Within ML-r2SCAN meta-GGA, melt-quenched amorphous Si0.58Y0.35Al0.07OxNy (N/(N+O) = 0.22) (remark: a learned potential made the glass) is found to have a predicted Eg (with band tails) of 3.75 eV. Within ML-HSE06 hybrid DFT, amorphous Ge27Sb18S55 (remark: a learned potential made the glass) is found to have a predicted electronic gap not counting tail states of 2.22 eV. amorphous Ge37Sb10Te53 was studied in ML-r2SCAN+D3 (remark: a learned potential made the glass), where its predicted electronic gap not counting tail states equals 0.94 eV. Within ML-r2SCAN meta-GGA, melt-quenched amorphous Mg0.51Si0.36Sr0.13OxNy (N/(N+O) = 0.2) (remark: a learned potential made the glass) is found to have a predicted Eg (with band tails) of 3.16 eV. Within ML-r2SCAN+D3, melt-quenched amorphous Ge14S75Sb11 (remark: a learned potential made the glass) is found to have a predicted electronic gap not counting tail states of 2.06 eV. amorphous As21Ge19Se15S45 was studied in ML-r2SCAN+D3 (remark: a learned potential made the glass), where its predicted electronic gap not counting tail states equals 2.03 eV. Within ML-r2SCAN meta-GGA, amorphous Ba46Ga46La8 oxide (remark: a learned potential made the glass) is found to have a predicted Eg (with band tails) of 3.39 eV. Within ML-HSE06 hybrid DFT, melt-quenched amorphous Si0.77Sr0.17Mg0.06O1.77 (remark: a learned potential made the glass) is found to have a predicted Eg (with band tails) of 5.48 eV. melt-quenched amorphous Al11As22S41Sb26 was studied in ML-HSE06 hybrid DFT (remark: a learned potential made the glass), where its predicted electronic gap not counting tail states equals 1.89 eV. amorphous Ti45Y42Si13 oxide was studied in ML-r2SCAN meta-GGA (remark: a learned potential made the glass), where its predicted Eg (with band tails) equals 3.29 eV. Within ML-r2SCAN meta-GGA, amorphous Mg42Ta37Si21 oxynitride with 23% N (remark: a learned potential made the glass) is found to have a predicted Eg (with band tails) of 2.98 eV. melt-quenched amorphous Ge31Sb15Se54 was studied in ML-r2SCAN+D3 (remark: a learned potential made the glass), where its predicted electronic gap not counting tail states equals 1.45 eV. Within ML-r2SCAN meta-GGA, amorphous Si48La23Mg19Ti10 oxide (remark: a learned potential made the glass) is found to have a predicted Eg (with band tails) of 3.50 eV. amorphous Sb12Si8Te61S19 was studied in ML-r2SCAN+D3 (remark: a learned potential made the glass), where its predicted electronic gap not counting tail states equals 1.09 eV. Within ML-r2SCAN+D3, melt-quenched amorphous As7Ge14S31Sb36Te12 (remark: a learned potential made the glass) is found to have a predicted electronic gap not counting tail states of 1.24 eV. melt-quenched amorphous Si0.47La0.34Mg0.19OxNy (N/(N+O) = 0.34) was studied in ML-HSE06 hybrid DFT (remark: a learned potential made the glass), where its predicted Eg (with band tails) equals 4.04 eV.